ML estimates for possibly hypothetical materials (not simulated directly).

Compound  Theory  Remark  Static dielectric constant
amorphous In77Si12Sn11 oxide  ML-r2SCAN meta-GGA  a learned potential made the glass  15
glassy Sb17P31S52 (at.%)  ML-r2SCAN meta-GGA  a learned potential made the glass  13
amorphous Si59B23Al10Mo8 oxide  ML-r2SCAN meta-GGA  a learned potential made the glass  4.3
amorphous Ta33N27H25C15 at 2.202 g/cm³  ML-r2SCAN meta-GGA  a learned potential made the glass  16
glassy La2O3–Ta2O5–WO3 (44.6 mol% La2O3, 20.7 mol% Ta2O5, 34.7 mol% WO3)  ML-r2SCAN meta-GGA  a learned potential made the glass  19
glassy SiO2–B2O3–ZrO2 (61.6 mol% SiO2, 25.8 mol% B2O3, 12.6 mol% ZrO2)  ML-r2SCAN meta-GGA  a learned potential made the glass  4.5
amorphous In32Sn14Se54  ML-r2SCAN meta-GGA  a learned potential made the glass  25
amorphous Si29H25Mo40C6 at 2.342 g/cm³  ML-r2SCAN meta-GGA  a learned potential made the glass  16
glassy Ge11Sb4Se85 (at.%)  ML-r2SCAN meta-GGA  a learned potential made the glass  9
amorphous Mg76Co15Sn9 oxide  ML-r2SCAN meta-GGA  a learned potential made the glass  11
amorphous Zn71Al29 oxide  ML-r2SCAN meta-GGA  a learned potential made the glass  11
glassy ZnO–HfO2 (79 mol% ZnO, 21 mol% HfO2)  ML-r2SCAN meta-GGA  a learned potential made the glass  15